* triclinic Mn9O10 [No. 2]: ML-r2SCAN+U and HSE06 static εr 16.1
* rhombohedral CuNiGe2O6 [No. 146]: ML-r2SCAN+U, with HSE06's ε∞ static εr 11.2
* triclinic Al7FeOs8Cl40 [No. 2]: ML-r2SCAN+U and HSE06 static εr 5.09
* triclinic CsPrO2 [No. 2]: ML-r2SCAN and r2SCAN+rVV10 static εr 16.6
* BaMg4Te5 [P63/mcm]: ML-HSEsol static εr 18.6
* Bi2ZnCrO6 [P-1]: ML-r2SCAN+U and HSE06 static εr 54.5
* AgCrSnS4 [Imma]: ML-DFT (r2SCAN) static εr 12.9
* trigonal Al3Cr2In3O12 [No. 163]: ML-DFT (r2SCAN) static εr 11.7
* Li2SiSnSeS3 [P312]: ML-DFT (r2SCAN) static εr 32.6
* orthorhombic SnMoO4 [No. 52]: ML-r2SCAN+U and HSE06 static εr 52.6
* Bi3NbMoO8Cl4 [P21/m]: ML-HSEsol static εr 41.3
* Ba7Ca16LaAlHgBr54 [P3]: ML-r2SCAN+rVV10 static εr 8.8
* hexagonal TlGaS3 [No. 169]: ML-r2SCANh static εr 13.4
* InGa3O6 [Pna21]: ML-PBE0 static εr 15.6
* monoclinic Bi2O2(SeO4) [No. 15]: ML-DFT (r2SCAN) static εr 40.2
* HfV4S8 [P63/mmc]: ML-r2SCANh static εr 17.2